{"compound": "F6KSb", "space_group": "R-3, rhombohedral", "system": "potassium self-interstitial, at the defect's most favorable μ limit", "method": "ML-r2SCAN with HSE06 band edges", "remark": "further charges may be stable", "formation energy with Fermi level in mid gap [eV]": -0.50}